Estimates for ideal, clean interfaces

{"formula": "MgTe2O5 (001) [Pbcn] with a PrN (100) [Fm-3m] overlayer", "xc": "ML-estimated r²SCAN+rVV10", "work of separation W_sep [J m-2]": 0.8}
{"formula": "NbB2 (11-20) [P6/mmm] with a Rh (111) [Fm-3m] overlayer", "xc": "ML-estimated r²SCAN+rVV10", "work of separation W_sep [J m-2]": 4.9}
{"formula": "SrGa2Te4 (110) [Cccm] with a SrF2 (111) [Fm-3m] overlayer", "xc": "ML-estimated r²SCAN+rVV10", "work of separation W_sep [J m-2]": 0.3}
{"formula": "BaSnF6 (10-10) [R-3] with a FeNi3 (100) [Pm-3m] overlayer", "xc": "ML-estimated r²SCAN+rVV10", "remark": "this method failed a lab check: work of separation", "work of separation W_sep [J m-2]": 0.6}
{"formula": "HfRu (110) [Pm-3m] with a Pd2B (110) [Pnnm] overlayer", "xc": "ML-estimated r²SCAN+rVV10", "work of separation W_sep [J m-2]": 3.6}
{"formula": "Ag3Sn (021) [Pmmn] with a Zr (10-11) [P6_3/mmc] overlayer", "xc": "ML-estimated r²SCAN+rVV10", "work of separation W_sep [J m-2]": 2.9}
{"formula": "BaMg2As2 (10-11) [P-3m1] with an AuZn (100) [Pm-3m] overlayer", "xc": "ML-estimated r²SCAN+rVV10", "remark": "this method failed a lab check: work of separation", "work of separation W_sep [J m-2]": 1.1}
{"formula": "W (110) [Im-3m] with a LuRh2 (111) [Fd-3m] overlayer", "xc": "ML-estimated r²SCAN+rVV10", "work of separation W_sep [J m-2]": 5.4}
{"formula": "P63/mmc WB2(10-12) on Pmc21 AlGaN2(010) [wurtzite (10-10)]", "xc": "ML-estimated r²SCAN+rVV10", "remark": "this method failed a lab check: work of separation", "work of separation W_sep [J m-2]": 2.4}
{"formula": "Im-3m W(100) on P3121 IrGe4(0001)", "xc": "ML-estimated r²SCAN+rVV10", "work of separation W_sep [J m-2]": 4.5}
{"formula": "NaHoS2 (10-14) [R-3m] with a TmAu (100) [Pm-3m] overlayer", "xc": "ML-estimated r²SCAN+rVV10", "remark": "this method failed a lab check: work of separation", "work of separation W_sep [J m-2]": 1.6}
{"formula": "Cd (0001) on top of α-MoB-type WB (110)", "xc": "ML-estimated r²SCAN+rVV10", "remark": "this method has passed no lab check, and failed one on pairs that react", "work of separation W_sep [J m-2]": 1.7}
{"formula": "Sb(0001) on YB-ended YB2(11−21) (aluminium diboride structure)", "xc": "ML-estimated r²SCAN+rVV10", "remark": "this method has passed no lab check, and failed one on pairs that react", "work of separation W_sep [J m-2]": 0.9}
{"formula": "Na2Se (111) [Fm-3m] with a RbTbSe2 (0001) [R-3m] overlayer", "xc": "ML-estimated r²SCAN+rVV10", "work of separation W_sep [J m-2]": 0.5}
{"formula": "Hf3Al3C5 (0001) [P6_3/mmc] with a Pb (111) [Fm-3m] overlayer", "xc": "ML-estimated r²SCAN+rVV10", "work of separation W_sep [J m-2]": 1.8}
{"formula": "Si3Ge (210) [P-4m2] [diamond structure (310)] with a TaAs2 (20-1) [C2/m] overlayer", "xc": "ML-estimated r²SCAN+rVV10", "remark": "this method failed a lab check: work of separation", "work of separation W_sep [J m-2]": 1.8}
{"formula": "Ta2Te3 (20-1) [C2/m] with a TbHg (111) [Pm-3m] overlayer", "xc": "ML-estimated r²SCAN+rVV10", "work of separation W_sep [J m-2]": 1.6}
{"formula": "Ba2ZnN2 (001) [I4/mmm] with a BaNb7O9 (001) [P4/mmm] overlayer", "xc": "ML-estimated r²SCAN+rVV10", "remark": "this method failed a lab check: work of separation", "work of separation W_sep [J m-2]": 2.7}
{"formula": "P-3m1 Sc2C(0001) on F-43m GaN(111)A", "xc": "ML-estimated r²SCAN+rVV10", "remark": "this method failed a lab check: work of separation", "work of separation W_sep [J m-2]": 4.4}
{"formula": "Xe (110) [Fm-3m] with a GeTe (11-20) [R3m] overlayer", "xc": "ML-estimated r²SCAN+rVV10", "work of separation W_sep [J m-2]": 0.2}
{"formula": "Ag (100) [Fm-3m] with a Li (110) [Im-3m] overlayer", "xc": "ML-estimated r²SCAN+rVV10", "work of separation W_sep [J m-2]": 2}
{"formula": "VIr3 (110) [Pm-3m] with a LaPt2 (111) [Fd-3m] overlayer", "xc": "ML-estimated r²SCAN+rVV10", "work of separation W_sep [J m-2]": 4}
{"formula": "HfO2 (111) [Fm-3m] with a Rb2S (111) [Fm-3m] overlayer", "xc": "ML-estimated r²SCAN+rVV10", "work of separation W_sep [J m-2]": 0.3}
{"formula": "AlInP2 (001) [P-4m2] [zincblende (100)] with an Ag2F (10-10) [P-3m1] overlayer", "xc": "ML-estimated r²SCAN+rVV10", "remark": "this method failed a lab check: work of separation", "work of separation W_sep [J m-2]": 1.8}
{"formula": "TiAl3 (001) [I4/mmm] with a HoTl (111) [Pm-3m] overlayer", "xc": "ML-estimated r²SCAN+rVV10", "work of separation W_sep [J m-2]": 2.3}
{"formula": "I-4 Ni3P(110) on R-3m Bi2Se3(0001)", "xc": "ML-estimated r²SCAN+rVV10", "remark": "this method failed a lab check: work of separation", "work of separation W_sep [J m-2]": 0.9}
{"formula": "Pm-3n V3Sn(100) on Fm-3m HfN(100)", "xc": "ML-estimated r²SCAN+rVV10", "work of separation W_sep [J m-2]": 3.1}
{"formula": "Pm-3m Pd3Sn(111) on Fm-3m Cu(111)", "xc": "ML-estimated r²SCAN+rVV10", "work of separation W_sep [J m-2]": 3}
{"formula": "La(001) on KCl(001) (rock salt structure)", "xc": "ML-estimated r²SCAN+rVV10", "remark": "this method failed a lab check: a work of adhesion's change between two substrates", "work of separation W_sep [J m-2]": 0.4}
{"formula": "MgSiAs2 (101) [I-42d] with a BaZrO3 (110) [Pm-3m] overlayer", "xc": "ML-estimated r²SCAN+rVV10", "work of separation W_sep [J m-2]": 1.2}
{"formula": "Ba2HfS4 (001) [I4/mmm] with a TiSe (10-10) [P6_3/mmc] overlayer", "xc": "ML-estimated r²SCAN+rVV10", "remark": "this method failed a lab check: work of separation", "work of separation W_sep [J m-2]": 0.8}
{"formula": "CoSi (110) [P2_13] with a Ni3Se2 (10-11) [R32] overlayer", "xc": "ML-estimated r²SCAN+rVV10", "work of separation W_sep [J m-2]": 1.8}